Formula, Space group, Case, Method, Remark, Result
hexagonal RbGa₆Si₂F₂₇, P6₃/mmc, -, ML-r2SCAN, -, modulus of elasticity in shear 28.6 GPa
ML α-In₂Se₃ (tetrahedral In down) in contact with Ta₂Se, -, -, ML-r2SCAN+rVV10, -, W_ad (unrelaxed) 0.31 J/m2
MgTaHgGa, F-43m, -, ML-r2SCAN, -, K_0 110 GPa
monoclinic Tl₂Cu₂PuS₄, C2/m, -, ML-r2SCAN+rVV10, -, plasma frequency ω_p 0.93 eV
ML WSSe (Se side down) in contact with Sb (0001), -, -, ML-r2SCAN+rVV10, -, W_ad (unrelaxed) 0.25 J/m2
triclinic C₄H₈Li₂O₈, P1̄, -, ML-r2SCAN, -, modulus of elasticity in shear 14.1 GPa
amorphous Ge₅As₅Te₉₀, -, -, ML-r2SCAN+rVV10, a learned potential made the glass, density ρ 5.64 g/cm3
P3AlSi3, Cmmm, -, ML-r2SCAN, -, formation energy per atom -0.20 eV per atom
Fe₈₂Si₁₁C₇ glass, -, -, ML-r2SCAN, a learned potential made the glass; the modulus is about 15% above a fully relaxed glass's, Young's modulus 155 GPa
interface of Ge₀.₉₆₈₇₅Si₀.₀₃₁₂₅ with Ge₀.₀₆₂₅Si₀.₉₃₇₅ grown on Si₀.₇₅Ge₀.₂₅(001), -, -, ML-HSE06 + spin-orbit coupling, this method failed a lab check, conduction band lineup (second layer measured from the first layer) -0.48 eV
triclinic Cs₃Be₃V₃Si₂Se₂S₁₁, P1̄, -, ML-HSE06, -, predicted bandgap 2.28 eV
orthorhombic BaMoF₅, P2₁2₁2₁, -, ML-HSE06, -, electronic dielectric constant 2.46
trigonal CoGa₂F₉, P3̄c1, -, ML-r2SCAN+rVV10, -, modulus of elasticity in shear 59 GPa
(0001)-oriented rhombohedral SrCa₃SnSi surface, R3̄m, -, ML-RPBE, -, RPBE ΔE_ads(*O) -0.59 eV
interface of LaIn₀.₇₅Sc₀.₂₅O₃ with PbGe₀.₅Hf₀.₅O₃ grown on BaSnO₃(001), -, -, an ML model of a dielectric-dependent hybrid + spin-orbit coupling, this method failed a lab check, conduction band lineup (second layer measured from the first layer) -1.42 eV
Ni (111)/Li₂SiO₃ (100), -, -, ML-r2SCAN+rVV10 with HSE06 band edges, -, Schottky barrier height for electrons 3.40 eV
interface of AgTaO₃ with Pb₀.₅Sr₀.₅TiO₃ grown on PbZrO₃(001), -, -, an ML model of a dielectric-dependent hybrid + spin-orbit coupling, this method failed a lab check, valence band lineup (first layer measured from the second layer) -0.26 eV
interface of Al₀.₉₃₇₅Ga₀.₀₆₂₅As₀.₇₅P₀.₂₅ with GaAs grown on GaAs(001), -, -, ML-HSE06 + spin-orbit coupling, this method failed a lab check, conduction band lineup (second layer measured from the first layer) 0.00 eV
HgIn4P4S, I-4, Mg on In's site, "an ML model of the study of a defect (r2SCAN, against HSE06's band edges)", further charges may be stable, defect formation energy at mid-gap under the most favorable growth conditions 1.32 eV
monoclinic Rb₉Al₇Cr₁₄O₃₆, C2/m, -, ML-r2SCAN, -, modulus of elasticity in shear 54 GPa
(010)-oriented orthorhombic Cs₃GaBi₂ surface, Ibam, from the bulk band edges, ML-HSE06, -, IP 2.22 eV
tetragonal AgMg₂GaS₄, I4̄2m, chlorine at the sulfur position, ML-HSE06, further charges may be stable, (0/−) CTL above the VBM 2.89 eV
CrB/Si (111) Schottky junction, -, -, ML-r2SCAN, -, γ_int 1.65 J/m2
LiC (101)/GaGeTe (0001) interface, -, -, ML-r2SCAN+rVV10, this method failed a lab check, W_sep 0.22 J/m2